Approximate values: calculated results with some random noise added.

According to approximate DFT (r2SCAN), the bulk-to-interface segregation energy ΔE_seg (InP bulk reference) for zinc sitting on gallium or indium sites where the In0.5Ga0.5As layer meets the underlying InP(001) (incorporated dose: 0.72x10^14 at/cm2) equals -0.19 eV.
As for Sn in place of Ge or Si at the interface of Ge on Si(110) (0.8×10¹⁴ per cm²), the segregation energy from bulk Ge with approximate DFT (r2SCAN) comes out at 0.05 eV.
The segregation energy from bulk Si that approximate DFT (r2SCAN) assigns to O as an interstitial at the interface of Ge on Si(111) (1.95×10¹⁴ per cm²) is about 0.0 eV.
With exchange and correlation described by approximate hybrid DFT (HSE06), the bulk-to-interface segregation energy ΔE_seg (GaAs bulk reference) for carbon occupying the arsenic site at the boundary between the AlAs layer and the underlying GaAs(001) (incorporated dose: 1.56x10^14 at/cm2) is -0.4 eV.
As for Ga in place of Ge or Si at the interface of Ge on Si(110) (1.59×10¹⁴ per cm²), the segregation energy from bulk Ge with approximate DFT (r2SCAN) comes out at about 0.05 eV.
Evaluating the segregation energy from bulk Ge for Te in place of Ge at the interface of GaAs on Ge(110) (1.46×10¹⁴ per cm²) with approximate hybrid DFT (HSE06) gives about -0.20 eV.
For reference, the approximate hybrid DFT (HSE06) bulk-to-interface segregation energy ΔE_seg (InP bulk reference) for Sb in place of As or P at the interface of In0.5Ga0.5As on InP(001) (1.43×10¹⁴ per cm²) is about -0.05 eV.
Result for interstitial Li at the Ge/Si(001) interface (incorporated dose: 1.69x10^14 at/cm2), approximate DFT (r2SCAN) level, segregation energy from bulk Ge: -0.08 eV.
For the bulk-to-interface segregation energy ΔE_seg (In0.5Al0.5P bulk reference) for H as an interstitial at the interface of In0.5Al0.5P on In0.5Ga0.5P(001) (1.55×10¹⁴ per cm²), the approximate hybrid DFT (HSE06) value is about -0.03 eV.
